Estimates, from a fitted model

# ML-estimated coefficient of linear thermal expansion [ppm/K]; ML-estimated heat conductivity [W/(m K)]
ScTaO$_{4}$ 4.8 5.1
CeNi$_{3}$S$_{4}$ 12.8 2.54
Nb$_{5}$Ga$_{2}$C$_{3}$ (R$\bar{3}$m) 8.1 17.1
Cu$_{2}$SiS$_{4}$ 12.3 1.87
Y$_{3}$O$_{4}$Cl 10.0 5.8
Eu4CrO3F8 12.9 2.42
Ni$_{5}$O$_{2}$(PO$_{4}$)$_{2}$ 10.6 6.0
Cs$_{2}$Tb$_{3}$S$_{8}$ 15.7 1.40